# Neural-network predictions for known or invented materials

At the ML-r2SCAN+rVV10 level, KAgMgO2 (space group P2/c) shows a hole effective mass mp* of 1.68 m_0.